Output of a DFT surrogate for real and hypothetical materials

Crystal; Symmetry; Case; Functional; Remark; Result
KAlSiO4; I-4; N on O's site, in the growth that favours it most; ML-r2SCAN with HSE06 band edges; further charges may be stable; defect formation energy at mid-gap 2.38 eV
AgMgHgSiS4; P63mc; carbon substituting for sulfur, at the chemical potential limit most favorable to the defect; ML-r2SCAN with HSE06 band edges; further charges may be stable; defect formation energy at mid-gap 4.03 eV
Si7Se12S2; I-4; interstitial sulfur, at the chemical potential limit most favorable to the defect; ML-r2SCAN with HSE06 band edges; further charges may be stable; defect formation energy at mid-gap 0.87 eV
ThHf2O6; C2/m; Si on O's site, in the growth that favours it most; ML-r2SCAN with HSE06 band edges; further charges may be stable; defect formation energy at mid-gap 2.52 eV
Cu2HgSiSe2S2; Fmm2; interstitial hydrogen, at the chemical potential limit most favorable to the defect; ML-r2SCAN with HSE06 band edges; further charges may be stable; defect formation energy at mid-gap 1.37 eV
yttrium heptatantalate; P-6c2; phosphorus substituting for oxygen, at the chemical potential limit most favorable to the defect; ML-r2SCAN with HSE06 band edges; further charges may be stable; defect formation energy at mid-gap 1.25 eV
MoFe2P12; Pbcn; nitrogen substituting for phosphorus, at the chemical potential limit most favorable to the defect; ML-r2SCAN with HSE06 band edges; further charges may be stable; defect formation energy at mid-gap 2.45 eV
gallium(II) sulfide; P63/mmc; interstitial copper; an ML model of the study of a defect (r2SCAN+rVV10, against HSE06's band edges); further charges may be stable; formation energy of the defect with the Fermi level at mid-gap, under growth conditions that favour it 1.32 eV
LaScTe3; Cmcm; lanthanum on the scandium site, at the chemical potential limit most favorable to the defect; ML-r2SCAN+rVV10 with HSE06 band edges; further charges may be stable; defect formation energy at mid-gap 0.94 eV
double perovskite barium holmium tantalate; -; vacant barium site, at the chemical potential limit most favorable to the defect; ML-r2SCAN with HSE06 band edges; further charges may be stable; defect formation energy at mid-gap -0.11 eV
NaErO2; C2/c; interstitial hydrogen, at the chemical potential limit most favorable to the defect; ML-r2SCAN with HSE06 band edges; further charges may be stable; defect formation energy at mid-gap 1.30 eV
Y4Ta2O11; P-1; vacant yttrium site, at the chemical potential limit most favorable to the defect; ML-r2SCAN with HSE06 band edges; further charges may be stable; defect formation energy at mid-gap 1.80 eV
MgCdTe2; R3m; rhodium substituting for magnesium, at the chemical potential limit most favorable to the defect; ML-r2SCAN+rVV10 with HSE06 band edges; further charges may be stable; defect formation energy at mid-gap 1.73 eV
Ba3As14; P21/c; tin substituting for arsenic, at the chemical potential limit most favorable to the defect; ML-r2SCAN+rVV10 with HSE06 band edges; further charges may be stable; defect formation energy at mid-gap 0.60 eV
Cu2SnSiTeSe3; Cm; Cu vacancy, in the growth that favours it most; ML-r2SCAN with HSE06 band edges; further charges may be stable; defect formation energy at mid-gap 0.00 eV
Sr4Ca6Mg3Cd2Te15; C2/c; calcium on the magnesium site, at the chemical potential limit most favorable to the defect; ML-r2SCAN+rVV10 with HSE06 band edges; further charges may be stable; defect formation energy at mid-gap 0.05 eV